Estimated by a model fitted to DFT

We ran surrogate HSE06 on P(O) diffusing via V(O) [+1] in TiO2 (rutile) and found that its migration barrier is 1.82 eV.
We ran surrogate HSE06 on the Ti_Hf substitutional defect next to P at a site normally held by Zr in HfZrO4 (space group Pc) (an ordered alloy) and found that its binding energy (positive if they attract) (P_Zr(-1) + Ti_Hf(-1) → P_Zr–Ti_Hf(-2)) is 0.18 eV.
When nitrogen at an oxygen site paired with a zinc atom occupying an aluminum site in rhombohedral LaAlO3 (space group R-3c) is calculated with surrogate HSE06, the binding energy of the neutral pair is 1.16 eV.
We ran ML-estimated HSE06 on Mg_Si + V_Si complex with charge +2 in SiC (3C) and found that its migration barrier is 5.6 eV.